Surrogate-model predictions

| Compound | Functional | Remark | Work of separation [J/m²] |
|---|---|---|---|
| P4/nmm AcOBr(001) on I4/mmm CaO2(001) | ML-estimated r2SCAN+rVV10 | - | 0.25 |
| Im-3m Ta(110) on Pnma Sr2Ge(010) | ML-estimated r2SCAN+rVV10 | this method failed a lab check: work of separation | 2.16 |
| P6422 TaSi2(10-10) on P-3m1 SiTe2(0001) | ML-estimated r2SCAN+rVV10 | - | 1.82 |
| orthorhombic NiSi(011) on tetragonal K2PdCl4(111) | ML-estimated r2SCAN+rVV10 | this method failed a lab check: work of separation | 1.34 |
| CsCl-type NdHg(110) on α-Ti2Se(110) | ML-estimated r2SCAN+rVV10 | - | 2.34 |
| trigonal Sc2C(0001) on TiSi2(111) [Fddd] | ML-estimated r2SCAN+rVV10 | - | 2.91 |
| hexagonal PtSn(10-11) on β-Mg2Si(111) | ML-estimated r2SCAN+rVV10 | this method failed a lab check: work of separation | 2.37 |
| C15 LuIr2(100) on trigonal GeO2(10-11) | ML-estimated r2SCAN+rVV10 | this method failed a lab check: work of separation | 2.86 |